| formula | space group | theory | cohesive energy of the solid [eV atom⁻¹] |
|---|---|---|---|
| PSSe2Y4 | P2/m | ML-r2SCAN+rVV10 | 5.8 |
| Co2Ir4Ni3Sr3Zr3 | I-4m2 | ML-r2SCAN meta-GGA | 5.4 |
| As8Ga3Pb18Sb2Te9 | C2/m | ML-r2SCAN meta-GGA | 2.8 |
| GeSiSe4 | P-1 | ML-r2SCAN+rVV10 | 3.7 |
| AlFePSr | P4/nmm | ML-r2SCAN meta-GGA | 3.9 |
| GaTeTi3 | P2221 | ML-r2SCAN meta-GGA | 4.4 |
| CdPt4Th5 | P4/mbm | ML-r2SCAN meta-GGA | 6.3 |
| IrNbNiRu | Pmmm | ML-r2SCAN meta-GGA | 6.5 |